Estimates, from a fitted model

# ML-estimated low-frequency dielectric constant
NaCa2Ga4IO12 13
NaBi2O4 19
Cs2BaTa2O7 44
KLiNi2O3 8
AgBiWSO8 27
Sr0.1Ca0.9Nb2S6 20
Cs10Y3F19 7.4
Zn(BrO3)2 7.1
LaGeNO2 16
Ca3Yb4O9 19
In0.7416Ga0.1854Te 22
Eu0.4Dy1.6O3 15
Dy12GeO20 14
Ba3MoFeSe7 14
NbLa2O6 22
auric iodide (AuI3) 8
EuNbS3 19
DyNbO6Ti 27
CoBr3O9 6.8
Sr3LaSb3O12 15
Mg4Ni5Te3O18 9
Ba2Er0.15Y0.85NbCe0.016O6.032 43
Sr1.6Ba0.4TbNbCe0.018O6.04 31
Ba2O3 17
GdPH2O5 9
CsAg2RuF7 7.8
MgBiB2GaO7 18
dicobalt trioxide (Co2O3) 13
YYbO3 19
Ba1.92Nd0.04Ce0.04MgGe1.92Ti0.08O7 9
Ba2SrCaSb2O 22
Ba4CaTa4S15 (P-3m1) 35